Surrogate-model predictions

1. film of HfH$_{2}$(101) (I4/mmm) on LuPO$_{4}$(110) (I4$_{1}$/amd): ML-estimated r2SCAN+rVV10 (remark: this method failed a lab check: work of separation) interfacial work of separation 1.09 J/m²
2. P63/mmc Ho(10-10) on Pm-3n V3Sn(100): ML-estimated r2SCAN+rVV10 interfacial work of separation 3.15 J/m²
3. film of V$_{3}$B$_{4}$(001) (Immm) on Ba$_{2}$BiSbO$_{6}$(10-14) (R-3): ML-estimated r2SCAN+rVV10 (remark: this method failed a lab check: work of separation) interfacial work of separation 2.93 J/m²
4. film of Gd$_{2}$BiO$_{2}$(001) (I4/mmm) on PrHg(110) (Pm-3m): ML-estimated r2SCAN+rVV10 interfacial work of separation 2.01 J/m²
5. I4mm BaSrTi2O6(100) [perovskite (110)] on Cmce BaSiN2(010): ML-estimated r2SCAN+rVV10 interfacial work of separation 0.8 J/m²
6. film of HfO$_{2}$(010) (Pbca) on AlGaN$_{2}$(100) (Pmc2$_{1}$) [wurtzite (11-20)]: ML-estimated r2SCAN+rVV10 interfacial work of separation 4.63 J/m²
7. film of V$_{3}$Sn(100) (Pm-3n) on AuI(001) (P4$_{2}$/ncm): ML-estimated r2SCAN+rVV10 (remark: this method failed a lab check: work of separation) interfacial work of separation 1.15 J/m²
8. P4/mmm TiAl(110) on Pnma PtGe(001): ML-estimated r2SCAN+rVV10 interfacial work of separation 3.02 J/m²
9. Cmce Ga(111) on I-42d MgSiAs2(100): ML-estimated r2SCAN+rVV10 (remark: this method failed a lab check: work of separation) interfacial work of separation 1.3 J/m²
10. I4/mcm Mo2B(001) on P21/m ZrTe3(001): ML-estimated r2SCAN+rVV10 interfacial work of separation 2.55 J/m²
11. film of Ba$_{2}$MgWO$_{6}$(111) (Fm-3m) on Mg$_{2}$GeO$_{4}$(111) (Fd-3m): ML-estimated r2SCAN+rVV10 interfacial work of separation 2.97 J/m²
12. film of NbIr$_{3}$(111) (Pm-3m) on ZrRu(111) (Pm-3m): ML-estimated r2SCAN+rVV10 interfacial work of separation 4.61 J/m²
13. film of Nb$_{3}$B$_{2}$(100) (P4/mbm) on Nb$_{5}$B$_{6}$(010) (Cmmm): ML-estimated r2SCAN+rVV10 interfacial work of separation 5.63 J/m²
14. film of TiW(111) (Fd-3m) [bcc (111)] on CaF$_{2}$(111) (Fm-3m): ML-estimated r2SCAN+rVV10 (remark: this method failed a lab check: work of separation) interfacial work of separation 1.16 J/m²
15. film of NbN(100) (Fm-3m) on RuAl(110) (Pm-3m): ML-estimated r2SCAN+rVV10 interfacial work of separation 3.42 J/m²
16. film of Ag(110) (Fm-3m) on TlBiS$_{2}$(10-14) (R-3m): ML-estimated r2SCAN+rVV10 (remark: this method failed a lab check: work of separation) interfacial work of separation 1.12 J/m²